Surrogate-model predictions

Crystal  Case  Functional  Migration barrier [eV]
fluorite-type calcium difluoride  vacancy-assisted diffusion of substitutional niobium on calcium sites, q=0  ML-estimated r²SCAN  2.88
tetragonal zirconium oxide  diffusion of interstitial iron, q=+4  surrogate HSE06  2.32